# Machine-learning estimates for possibly hypothetical materials (not simulated directly)

Mn$_{2}$Si$_{3}$ [P$\bar{4}$c2] was studied in ML-r2SCAN meta-GGA, where its crystal density equals 5.22 g cm⁻³.
melt-quenched amorphous Hf–Zr–Al–O (23.1 at.% Hf, 7.1 at.% Zr, 3.7 at.% Al and 66 at.% O) was studied in ML-r²SCAN+rVV10 (remark: a learned potential made the glass), where its mean bond length equals 2.088 angstrom.
Within ML-r2SCAN meta-GGA, Ni$_{2}$Pd$_{3}$Pt$_{3}$ [Immm] is found to have a J$_{s}$ of 0.413 T.
YbInCu6Ru [Immm] was studied in ML-r2SCAN meta-GGA, where its crystal density equals 9.9 g cm⁻³.